The following values are all machine-learning estimates of the named functional's results, rather than calculations or measurements. Some random noise has been added.

Surrogate r²SCAN predicts the relaxed work of separation for the Au(001)/MoO2(010) boundary decorated with a sheet density of 4.3e14 Si atoms per cm² (remark: not checked against measurements) to be about 0.5 J/m2.
The value we adopt for the surrogate r2SCAN+rVV10 separation energy per unit area (after relaxation, impurity kept on the side that minimizes the energy) of the Cr(110)/N-ended Ti3AlN(001) interface with a sheet density of 7.9e14 H atoms per cm² (remark: this method has passed no lab check, and failed one on pairs that react) is 2.49 J/m2.
The predicted separation energy per unit area (after relaxation, impurity kept on the side that minimizes the energy) for Co(0001) on Ta3N5(011) with C at an areal density of 5.3 nm^-2 where the two meet (remark: this method failed its lab check), using surrogate r2SCAN+rVV10, is about 1.7 J/m2.
According to surrogate r2SCAN+rVV10, the work of adhesion (energy per area to part the interface into relaxed surfaces, leaving the impurity where the energy is lower) for Cu(001) in contact with ZrC(110) across an interface containing 2.6 atoms of H per square nanometre (remark: this method has passed no lab check, and failed one on pairs that react) equals about 3.01 J/m2.
The predicted work of separation for Ag(111) in contact with TiN(110) across an interface containing 11.9 atoms/nm² of Cl (remark: not checked against measurements), using surrogate r²SCAN, is about 1.4 J/m2.
Surrogate r2SCAN+rVV10 puts the relaxed work of separation (cost per unit area of detaching the film, with the impurity on the more favourable face) for Ag(111) deposited over 0.87 ML of Al on Ta2O5(100) (remark: this method failed a lab check: a work of adhesion's change between two substrates) at about 1.2 J/m2.
